amorphous SiO$_{2}$/HfO$_{2}$ with a mixed-oxide dipole layer (75% Zr, 25% Sc) was studied in ML-r2SCAN meta-GGA (remark: a learned potential made the glass; this method failed a lab check; the HfO2 is largely crystalline), where its V$_{t}$ shift equals -0.087 V.